Machine-learning estimates, not calculations

- CdTe in F-43m, N_i with charge -3, zinc-blende: surrogate r2SCAN rate-limiting migration barrier 1.37 eV
- fluorite CaF2, Nb_Ca-Si_Ca complex: surrogate HSE06 binding energy (positive if they attract) (Fermi level at mid-gap) 0.09 eV